Approximate values: calculated results with some random noise added.

The partition energy (inside Si0.75Ge0.25 less inside Si) for interstitial Cu at the Si<sub>0.75</sub>Ge<sub>0.25</sub>/Si(001) interface (1.69×10¹⁴ per cm²) (remark: the alloy is an ordered stand-in), according to approximate r²SCAN, is about -0.09 eV.
The approximate r²SCAN (VASP, on a learned potential's structure, coarse mesh) result for the segregation energy per defect of a Σ5(210) grain boundary in Ir with P in hole 1 is about -2.16 eV.
Result for vacancy-assisted diffusion of substitutional B on C sites in diamond-cubic C (singly negative, unpaired electrons: 2), approximate r²SCAN level, migration barrier (in all three dimensions): 4.33 eV.
System: In0.25Ga0.75As/Al0.3125Ga0.6875As0.4375Sb0.5625 on InP(001); functional: approximate HSE06 + SOC; hole barrier from the first layer into the second: about -0.10 eV.
